These calculated values have been blurred a little, so none is exact

## monoclinic HfO2 [P21/c], Mg–Nb complex (Mg_Hf–Nb_Hf)
approximate HSE06 results
E_bind for Mg_Hf^2- + Nb_Hf^+ → (Mg_Hf-Nb_Hf)^- (energy cost of separating the pair): 0.85 eV